Estimates, from a fitted model

Table. ML-estimated a lattice parameter [Å].
LuP2BiO8 (space group I41/amd) is 7.88
Y2.23Nd0.77Al5O12 (space group Ia-3d) is 12.15
V2GeC0.32N0.68 (space group P63/mmc) is 3.181
Mn2CoSi (space group F-43m) is 5.703
Ho3Al2Co6 (space group Im-3m) is 7.22
CaYbFeO4 (space group R-3m) is 3.995
La0.94Ru2.97Ni0.03B2 (space group P6/mmm) is 5.772
HoSi2Ru3 (space group P6/mmm) is 5.792
KYO2 (space group R-3m) is 3.424
Ca2Nd2Zr2Cu2O11 (space group P4/mmm) is 3.998
Ba2CuI2O2 (space group I4/mmm) is 4.317
Ti0.86B2Ru0.14 (space group P6/mmm) is 3.258
SrPt2S3 (space group P41212) is 6.79
Sr4Br4.8Cl1.2O (space group P63mc) is 9.73
Cs2KScF6 (space group Fm-3m) is 8.99
Na3CaTiN3 (space group R-3) is 6.198
O5ScZr4 (space group I4/m) is 7.16
ZrCuSnZn (space group P4/nmm) is 5.253
Cs2NaCaF6 (space group Fm-3m) is 8.47
ErFe10Ge2 (space group I4/mmm) is 7.64
Sr3SbP (space group Pm-3m) is 5.476
Ce1.98La0.02C3 (space group I-43d) is 9.10
Fe3SiNi2 (space group Fd-3m) is 6.95
Pr2Au2Cd (space group P4/mbm) is 7.98